{"compound": "a-Ge0.51Te0.22Se0.27", "method": "ML-DFT-r2SCAN", "remark": "a learned potential made the glass", "static relative permittivity": 26.1}
{"compound": "Co0.66Hf0.11Sc0.05B0.18 metallic glass", "method": "ML-DFT-r2SCAN", "remark": "a learned potential made the glass", "energy of formation [eV/atom]": -0.11}
{"compound": "Eu6TeO12", "space_group": "R-3, no. 148", "method": "ML-DFT-r2SCAN", "average lattice thermal conductivity κ_L at room temperature without isotope scattering (Boltzmann transport equation, r2SCAN) [W/(m K)]": 5.2}
{"compound": "amorphous Si12Ge11S23Se54", "method": "ML-DFT-HSE06", "remark": "a learned potential made the glass", "estimated bandgap without tail states [eV]": 2.71}
{"compound": "amorphous N67Al33 oxide", "method": "ML-DFT-r2SCAN", "remark": "a learned potential made the glass", "static relative permittivity": 6.29}
{"compound": "LaAg5F8", "space_group": "I-4m2", "method": "ML-DFT-HSE06", "estimated band gap E_g [eV]": 2.57}
{"compound": "Ga7BN8", "space_group": "Cm", "system": "V on Ga's site", "method": "an ML model of the study of a defect (r2SCAN, against HSE06's band edges)", "remark": "further charges may be stable", "E_form (mid-gap Fermi level, growth conditions favoring the defect) [eV]": 0.82}
{"compound": "Zr3Au/SiGe (110) Schottky junction", "method": "ML-r2SCAN with HSE06 band edges", "remark": "this method failed a lab check", "Schottky barrier height for electrons [eV]": 0.54}
{"compound": "Pb2Ta2O7", "space_group": "R-3m, no. 166", "method": "ML-DFT-r2SCAN", "hole effective mass m_h* [mₑ]": 1.27}
{"compound": "InxAl1−xP (x = 0.625)/Zn0.1875Mg0.8125S0.9375Te0.0625 heterojunction grown on InP(110)", "method": "ML-HSE06 + spin-orbit coupling", "remark": "this method failed a lab check", "band offset VBM(In0.625Al0.375P) − VBM(Zn0.1875Mg0.8125S0.9375Te0.0625) [eV]": 0.93}
{"compound": "a-SiHfTiOxNy (Si:Hf:Ti = 53:31:16, O:N = 77:23)", "method": "ML-r2SCAN+rVV10", "remark": "a learned potential made the glass", "energy of formation [eV/atom]": -2.75}
{"compound": "RuPd2Pt8 (10-10)", "space_group": "P321, no. 150", "method": "ML-DFT-r2SCAN", "work function [eV]": 5.30}